Estimates, from a fitted model

# ML-estimated bulk modulus [GPa]; ML-estimated atomic volume [Å³]; ML-estimated thermal conductivity [W/(m K)]
Fe0.94Ir0.06 is 160, 12.14, 37
NbGeO is 162, 13.95, 12
Sr(NH3)2I2 is 17.7, 17.25, 1.2
KRu2O6 is 81, 14.35, 4.6
Hf0.92Zr0.08C0.97 is 241, 12.82, 32
CrH2.97F0.03 is 52, 7.14, 10
BaKF3 is 40.1, 20.4, 2.4
Ti4Cu3H12N20 is 39.0, 9.89, 3.1
Mg2.4Cr0.6Co2O6 (#167) is 150, 10.27, 3.7
CaLaCrTiO6 (#7) is 162, 11.61, 2.3
KSn9Pd2 is 57, 25.3, 14
Fe0.87Cr1.13O3 (#167) is 207, 9.82, 10
Ba(FeF3)4 is 57, 13.13, 2.0
Ga11.96Au1.04C2 is 80, 17.17, 15
Ho2Zr2O7 is 169, 13.05, 1.9
Sn2IrO4 is 162, 13.24, 6.7
MnGe2 is 93, 15.04, 11
Bi0.65Sb0.35 is 35.7, 33.9, 10
CrCoPt is 206, 13.02, 22
ZrCu2SiGe2O10 is 111, 12.21, 3.4
K2CdSiF8 is 42.2, 14.29, 1.4
Ta0.95Nb0.05N0.927 is 338, 10.83, 46
Dy3B5O12 is 188, 9.94, 7.3
BaY0.56Gd0.44Mn2O5 is 125, 13.09, 2.4